Surrogate-model predictions

| crystal | space group | case | functional | remark | result |
|---|---|---|---|---|---|
| h-BN | P63/mmc, hexagonal | Cu–Si complex (Cu_i–Si_B) | surrogate HSE06 | shallow levels aren't counted | ε(+/0) − E_v 2.5 eV |
| InGaZnO4 | P2/m, monoclinic | Sr–As complex (Sr_In–As_O), atomically ordered alloy | estimated HSE06 | shallow levels aren't counted | ε(4+/2+) − E_v 1.22 eV |
| Si | - | Li–Se complex (Li_i–Se_Si) | ML-estimated HSE06 | shallow levels aren't counted | ε(2+/+) − E_v 0.18 eV |
| 2H-WS2 | P63/mmc, hexagonal | N–Li complex (N_S–Li_W) | surrogate HSE06 | shallow levels aren't counted | ε(-/2-) − E_v 0.77 eV |
| ZnO | - | H–Co complex (H_i–Co_i) | estimated HSE06 | shallow levels aren't counted | ε(2+/0) − E_v 2.53 eV |
| MgO | Fm-3m | In on Mg's site next to interstitial Co | ML-HSE06 | shallow levels aren't counted | ε(0/-) − E_v 6.15 eV |
| alpha-Al2O3 | - | K–Li complex (K_i–Li_Al) | surrogate HSE06 | shallow levels aren't counted | ε(0/-) − E_v 1.17 eV |
| 4H-SiC | - | Li–F complex (Li_i–F_C) | ML-estimated HSE06 | shallow levels aren't counted | ε(4+/2+) − E_v 0.31 eV |
| monoclinic HfO2 | - | N–N complex (N_i–N_i) | ML-HSE06 | shallow levels aren't counted | ε(4-/6-) − E_v 4.27 eV |
| wurtzite BeO | P63mc | In on Be's site next to P on Be's site | ML-estimated HSE06 | shallow levels aren't counted | ε(2+/0) − E_v 5.62 eV |
| α-quartz SiO2 | P3221, trigonal | I–C complex (I_O–C_O) | surrogate HSE06 | shallow levels aren't counted | ε(0/-) − E_v 4.68 eV |
| GaAs | - | As–La complex (As_i–La_Ga) | estimated HSE06 | shallow levels aren't counted | ε(+/0) − E_v 0.79 eV |
| AlN | - | vacancy–Mo complex (Va_N–Mo_Al) | estimated HSE06 | shallow levels aren't counted | ε(3+/2+) − E_v 1.2 eV |
| rutile SnO2 | P42/mnm, tetragonal | Ta–Na complex (Ta_Sn–Na_Sn) | estimated HSE06 | shallow levels aren't counted | ε(2+/+) − E_v 0.05 eV |
| β-Si3N4 | P63/m | B on Si's site next to Be on Si's site | ML-HSE06 | shallow levels aren't counted | ε(0/-) − E_v 0.73 eV |
| bixbyite In2O3 | Ia-3 | Mo on In's site next to Te on O's site | surrogate HSE06 | shallow levels aren't counted | ε(2+/+) − E_v 2.15 eV |
| diamond (C) | - | Na–Mg complex (Na_i–Mg_C) | surrogate HSE06 | shallow levels aren't counted | ε(+/0) − E_v 1.48 eV |
| zinc-blende ZnS | - | S–Cd complex (S_Zn–Cd_Zn) | ML-estimated HSE06 | shallow levels aren't counted | ε(0/2-) − E_v 2.45 eV |
| HfZrO4 | Pc, monoclinic | N–La complex (N_i–La_Zr), atomically ordered alloy | surrogate HSE06 | shallow levels aren't counted | ε(4+/2+) − E_v 0.99 eV |
| rutile TiO2 | P42/mnm | B on Ti's site next to Ca on Ti's site | ML-estimated HSE06 | shallow levels aren't counted | ε(0/-) − E_v 0.54 eV |
| InP | - | Ca–As complex (Ca_In–As_In) | ML-HSE06 | shallow levels aren't counted | ε(+/0) − E_v 0.88 eV |
| Cu2O | Pn-3m, cubic | Re–N complex (Re_Cu–N_O) | ML-HSE06 | shallow levels aren't counted | ε(+/0) − E_v 1.56 eV |
| CaF2 | Fm-3m, cubic | Na–As complex (Na_Ca–As_F) | estimated HSE06 | shallow levels aren't counted | ε(2-/3-) − E_v 6.49 eV |
| α-quartz GeO2 | P3121, trigonal | Y–Cl complex (Y_Ge–Cl_O) | ML-predicted HSE06 | shallow levels aren't counted | ε(+/0) − E_v 1.37 eV |
| hexagonal La2O3 | P-3m1 | N on O's site next to Si on La's site | ML-predicted HSE06 | shallow levels aren't counted | ε(4+/3+) − E_v 1.78 eV |
| CdTe | - | W–Al complex (W_Cd–Al_Cd) | ML-HSE06 | shallow levels aren't counted | ε(2+/+) − E_v 0.75 eV |
| antiferrodistortive SrTiO3 | - | W–C complex (W_Sr–C_Sr) | ML-HSE06 | shallow levels aren't counted | ε(6+/5+) − E_v 1.83 eV |
| Ge | - | F–Be complex (F_i–Be_i) | estimated HSE06 | shallow levels aren't counted | ε(+/-) − E_v 0.69 eV |
| GaN | - | O–C complex (O_i–C_N) | ML-HSE06 | shallow levels aren't counted | ε(3+/+) − E_v 0.46 eV |
| HfSiO4 | I41/amd | Nb on Hf's site next to a vacancy of Hf | ML-estimated HSE06 | shallow levels aren't counted | ε(4-/5-) − E_v 6.49 eV |
| monoclinic ZrO2 | P21/c, monoclinic | interstitial vanadium atom next to a Ga-for-Zr substitution | surrogate HSE06 | shallow levels aren't counted | ε(-/2-) − E_v 4.79 eV |